Rough figures, taken from calculations and perturbed at random

crystal	space group	case	theory	remark	result
monoclinic ZrO2	-	F-on-O substitution and substitutional Sc on the Zr site on neighbouring sites	approximate HSE06	-	transition level for +1/0 relative to the VBM 0.3 eV
monoclinic HfO2	P21/c	single Ti atom replacing Hf with a single H interstitial as its nearest neighbour	approximate HSE06	-	0/-2 ionization level above the VBM 4.37 eV
alpha-GaN	-	nearest-neighbour pair of one As atom in place of a host N atom and F at an interstitial site	approximate HSE06	the host may rearrange around As_N–F_i(+1); As_N–F_i can rearrange into a lower defect; the host may rearrange around As_N–F_i(+3)	ε(+3/+1) above the valence band maximum 0.79 eV
α-Al2O3	-	La substituting for Al next to a H interstitial	approximate HSE06	-	transition level above valence band (+2/+1) 0.24 eV